Predictions of a model fitted to DFT for possibly hypothetical materials (not calculations)

1L-WS<sub>2</sub> channel with an a-AlO<sub>1.29</sub>N<sub>0.14</sub> dielectric; ML-r2SCAN with hybrid band edges (remark: a learned potential made the glass; this method failed a lab check); conduction band discontinuity ΔE<sub>c</sub> (positive if higher in Al<sub>1</sub>O<sub>1.29</sub>N<sub>0.14</sub>): 1.7 eV
GaP channel with an a-ZrO<sub>2</sub> dielectric; ML-r2SCAN with hybrid band edges (remark: a learned potential made the glass; this method failed a lab check); conduction band discontinuity ΔE<sub>c</sub> (positive if higher in ZrO<sub>2</sub>): 0.9 eV
4H-SiC channel with an a-Nb<sub>0.8</sub>Mg<sub>0.2</sub>O<sub>1.6</sub>N<sub>0.4</sub> dielectric; ML-r2SCAN with hybrid band edges (remark: a learned potential made the glass; this method failed a lab check); conduction band discontinuity ΔE<sub>c</sub> (positive if higher in Nb<sub>0.8</sub>Mg<sub>0.2</sub>O<sub>1.6</sub>N<sub>0.4</sub>): -0.6 eV
amorphous Sm0.7B0.3O1.29N0.14 on GaN; ML-r2SCAN with hybrid band edges (remark: a learned potential made the glass; this method failed a lab check; 4f levels left out); conduction band discontinuity ΔE<sub>c</sub> (positive if higher in Sm<sub>0.7</sub>B<sub>0.3</sub>O<sub>1.29</sub>N<sub>0.14</sub>): 1.8 eV
1L-MoSe<sub>2</sub> channel with an a-Tb<sub>0.9</sub>Ta<sub>0.1</sub>O<sub>1.6</sub> dielectric; ML-r2SCAN with hybrid band edges (remark: a learned potential made the glass; this method failed a lab check; 4f levels left out); conduction band discontinuity ΔE<sub>c</sub> (positive if higher in Tb<sub>0.9</sub>Ta<sub>0.1</sub>O<sub>1.6</sub>): 2.9 eV
SiGe channel with an a-Nb<sub>2</sub>O<sub>5</sub> dielectric; ML-r2SCAN with hybrid band edges (remark: a learned potential made the glass; this method failed a lab check); conduction band discontinuity ΔE<sub>c</sub> (positive if higher in Nb<sub>2</sub>O<sub>5</sub>): 0.4 eV
GaN channel with an a-Bi<sub>0.8</sub>Nb<sub>0.2</sub>O<sub>1.7</sub> dielectric; ML-r2SCAN with hybrid band edges (remark: a learned potential made the glass; this method failed a lab check); conduction band discontinuity ΔE<sub>c</sub> (positive if higher in Bi<sub>0.8</sub>Nb<sub>0.2</sub>O<sub>1.7</sub>): 0.4 eV
GaP channel with an a-B<sub>2</sub>Sn<sub>2</sub>O<sub>7</sub> dielectric; ML-r2SCAN with hybrid band edges (remark: a learned potential made the glass; this method failed a lab check); conduction band discontinuity ΔE<sub>c</sub> (positive if higher in B<sub>2</sub>Sn<sub>2</sub>O<sub>7</sub>): -0.3 eV
1L-MoS<sub>2</sub> channel with an a-Si<sub>0.9</sub>Dy<sub>0.1</sub>O<sub>1.95</sub> dielectric; ML-r2SCAN with hybrid band edges (remark: a learned potential made the glass; this method failed a lab check; 4f levels left out); conduction band discontinuity ΔE<sub>c</sub> (positive if higher in Si<sub>0.9</sub>Dy<sub>0.1</sub>O<sub>1.95</sub>): 2.9 eV
4H-SiC channel with an a-Be<sub>0.7</sub>Dy<sub>0.3</sub>O<sub>1.7</sub> dielectric; ML-r2SCAN with hybrid band edges (remark: a learned potential made the glass; this method failed a lab check; 4f levels left out); conduction band discontinuity ΔE<sub>c</sub> (positive if higher in Be<sub>0.7</sub>Dy<sub>0.3</sub>O<sub>1.7</sub>): 1.4 eV
1L-MoS<sub>2</sub> channel with an a-Al<sub>0.9</sub>Si<sub>0.1</sub>O<sub>1.13</sub>N<sub>0.28</sub> dielectric; ML-r2SCAN with hybrid band edges (remark: a learned potential made the glass; this method failed a lab check); conduction band discontinuity ΔE<sub>c</sub> (positive if higher in Al<sub>0.9</sub>Si<sub>0.1</sub>O<sub>1.13</sub>N<sub>0.28</sub>): 2.1 eV
Ge channel with an a-Ti<sub>0.9</sub>Mg<sub>0.1</sub>O<sub>1.38</sub>N<sub>0.35</sub> dielectric; ML-r2SCAN with hybrid band edges (remark: a learned potential made the glass; this method failed a lab check); conduction band discontinuity ΔE<sub>c</sub> (positive if higher in Ti<sub>0.9</sub>Mg<sub>0.1</sub>O<sub>1.38</sub>N<sub>0.35</sub>): 0.9 eV